Sn$_{5}$Fe$_{2}$Zn$_{3}$Hf$_{5}$Sb$_{3}$ (10$\bar{1}$0) (P6$_{3}$/mcm)
functional: ML-r²SCAN
E$_{ad}$ of H using r²SCAN: -0.77 eV

Si$_{7}$C$_{8}$P (100) (F$\bar{4}$3m)
functional: ML-RPBE
energy of adsorption of OH (GGA-RPBE): -1.09 eV

CoTaO4 (C2/m), (001) surface
functional: an ML model of the study of adsorption in HSE06 (starting from r2SCAN's structures)
E$_{ad}$ of S using HSE06: 0.67 eV

YPt$_{3}$ (0001) (P6$_{3}$22)
functional: ML-r²SCAN
ΔE$_{ads}$(CO) at the r²SCAN level: -2.16 eV

Sn$_{4}$Y$_{3}$Ca$_{3}$ (110) (Amm2)
functional: ML-r²SCAN
ΔE$_{ads}$(OH) at the r²SCAN level: -2.60 eV

CuPtSr$_{2}$N (112) (P4/mmm)
functional: ML-BEEF-vdW, on RPBE's structures
adsorption energy ΔE$_{ads}$ of CH$_{3}$ calculated with the BEEF-vdW functional: 0.38 eV

RhTa$_{3}$C$_{2}$ (10$\bar{1}$0) (P6$_{3}$/mmc)
functional: ML-r²SCAN
E$_{ad}$ of H using r²SCAN: -0.87 eV

TiSc$_{3}$N$_{4}$ (20$\bar{2}$5) (R$\bar{3}$m)
functional: ML-r²SCAN
ΔE$_{ads}$(OOH) at the r²SCAN level: 2.10 eV

RhCo$_{8}$Al$_{2}$MgY$_{6}$ (112) (P$\bar{4}$m2)
functional: an ML model of the study of adsorption in HSE06+D4 (starting from r2SCAN's structures)
CO adsorption energy (HSE06+D4): -2.93 eV

ZnPd$_{2}$Mg$_{2}$ (0001) (R$\bar{3}$m)
functional: ML-RPBE
Cl adsorption energy (RPBE): -1.69 eV

Ni$_{4}$CoSb$_{4}$Se (010) (Cmcm)
functional: ML-RPBE
energy of adsorption of OH (GGA-RPBE): 0.61 eV

PtInGa3 (P21/m), (12-1) surface
functional: ML-RPBE
energy of adsorption of OH (GGA-RPBE): -0.15 eV

Co$_{3}$Fe$_{3}$Zn$_{2}$O$_{8}$ (10$\bar{1}$0) (P6$_{3}$/mcm)
functional: ML-RPBE
O adsorption energy (RPBE): 0.79 eV

Li2Co5B4 (C2/m), (40-1) surface
functional: an ML model of the study of adsorption in HSE06+D4 (starting from r2SCAN's structures)
F adsorption energy (HSE06+D4): -1.90 eV

Ni$_{18}$Cr$_{3}$V$_{4}$ (10$\bar{1}$1) (R$\bar{3}$)
functional: ML-r²SCAN
ΔE$_{ads}$(H$_{2}$O) at the r²SCAN level: -0.86 eV

SrRu (110) (Pm$\bar{3}$m)
functional: ML-r²SCAN
ΔE$_{ads}$(CO) at the r²SCAN level: -2.47 eV